Task: estimate the ML-r2SCAN result for the (023) surface of Mg$_{9}$Ti$_{2}$Ga$_{9}$Cu$_{3}$ (space group Cmcm, #63).
Answer: workfunction 3.92 eV

Q: What does ML-PBEsol give for the (0001) surface of Sc$_{3}$CSe$_{2}$ (space group P$\bar{3}$m1, #164)?
A: The workfunction is 4.75 eV.

Task: estimate the ML-r2SCAN with hybrid band edges result for the La$_{0.8}$Zr$_{0.2}$O$_{1.6}$/InGaAs$_{2}$ interface (remark: a learned potential made the glass; this method failed a lab check).
Answer: conduction band offset (CBO, barrier for electrons) 2.79 eV

Task: estimate the ML-r2SCAN result for KHfAlTe$_{2}$S$_{7}$ (space group P$\bar{1}$, #2).
Answer: total (electronic + ionic) dielectric constant 16.7